# Predictions of a model fitted to DFT for real and hypothetical materials (not calculations)

| crystal | method | electron barrier [eV] |
|---|---|---|
| interface between Cr (110) and BaSO₄ (001) | ML-r2SCAN+rVV10 with HSE06 band edges | 3.25 |
| interface between Fe (110) and Hf-ended SrHfO₃ (101) | ML-r2SCAN+rVV10 with HSE06 band edges | 2.41 |
| Bi(0001) on MgWO4(010) (wolframite structure) | ML-r2SCAN+rVV10 with HSE06 band edges | 1.09 |
| interface between Ga (010) and CaO (001) | ML-r2SCAN+rVV10 with HSE06 band edges | 2.86 |
| CuZn(110) on YVO4(100) (zircon structure) | ML-r2SCAN+rVV10 with HSE06 band edges | 0.36 |
| In(101) on Bi2O3(−101) (bismite structure) | ML-r2SCAN+rVV10 with HSE06 band edges | 1.21 |
| interface between Cu₃Au (111) and NaCl (001) | ML-r2SCAN+rVV10 with HSE06 band edges | 3.18 |
| interface between V (110) and KBr (001) | ML-r2SCAN+rVV10 with HSE06 band edges | 1.10 |
| La(111) on Al2O3(0001) (corundum structure) | ML-r2SCAN+rVV10 with HSE06 band edges | 3.51 |
| interface between Ti (0001) and Pb-ended PbTiO₃ (100) | ML-r2SCAN+rVV10 with HSE06 band edges | 0.53 |
| interface between Ir (001) and BeAl₂O₄ (101) | ML-r2SCAN+rVV10 with HSE06 band edges | 4.94 |
| interface between Re (0001) and Ta₂O₅ (100) | ML-r2SCAN+rVV10 with HSE06 band edges | 1.13 |
| interface between CuZn (110) and AlF₃ (011̄2) | ML-r2SCAN+rVV10 with HSE06 band edges | 1.95 |
| interface between Co (0001) and corundum-structured In₂O₃ (0001) | ML-r2SCAN+rVV10 with HSE06 band edges | -0.25 |
| Pt(111) on NaTaO3(120) (orthorhombic perovskite structure) | ML-r2SCAN+rVV10 with HSE06 band edges | 1.06 |
| interface between Rh (111) and HfGeO₄ (112) | ML-r2SCAN+rVV10 with HSE06 band edges | 3.10 |
| interface between Co (0001) and CaWO₄ (001) | ML-r2SCAN+rVV10 with HSE06 band edges | 1.36 |
| interface between Nb (110) and corundum-structured Ga₂O₃ (0001) | ML-r2SCAN+rVV10 with HSE06 band edges | 0.69 |
| interface between Os (0001) and BeO (101̄0) | ML-r2SCAN+rVV10 with HSE06 band edges | 5.64 |
| interface between Bi (0001) and Ta₃N₅ (110) | ML-r2SCAN+rVV10 with HSE06 band edges | 0.46 |
| interface between Ce (001) and CaZrO₃ (001) | ML-r2SCAN+rVV10 with HSE06 band edges | 0.82 |
| Ta(110) on Y2Si2O7(111) (thortveitite structure) | ML-r2SCAN+rVV10 with HSE06 band edges | 1.94 |
| interface between Nb (110) and LiTaO₃ (101̄0) | ML-r2SCAN+rVV10 with HSE06 band edges | 0.84 |
| interface between W (110) and BaSO₄ (100) | ML-r2SCAN+rVV10 with HSE06 band edges | 3.09 |
| Sn(100) on BaO(110) (rock salt structure) | ML-r2SCAN+rVV10 with HSE06 band edges | 0.42 |
| Tl(0001) on Hf-ended SrHfO3(101) (orthorhombic perovskite structure) | ML-r2SCAN+rVV10 with HSE06 band edges | 2.36 |
| Ag(111) on MgWO4(010) (wolframite structure) | ML-r2SCAN+rVV10 with HSE06 band edges | 0.97 |
| Cu(111) on TiO2-ended BaTiO3(001) (cubic perovskite structure) | ML-r2SCAN+rVV10 with HSE06 band edges | 0.00 |
| RuAl(110) on SnO2(101) (rutile structure) | ML-r2SCAN+rVV10 with HSE06 band edges | -0.13 |
| RuAl(110) on LaInO3(001) (orthorhombic perovskite structure) | ML-r2SCAN+rVV10 with HSE06 band edges | 1.35 |
| interface between Co (0001) and polar orthorhombic hafnia-structured HfO₂ (110) | ML-r2SCAN+rVV10 with HSE06 band edges | 2.76 |
| interface between Mg (0001) and MgF₂ (101) | ML-r2SCAN+rVV10 with HSE06 band edges | 2.15 |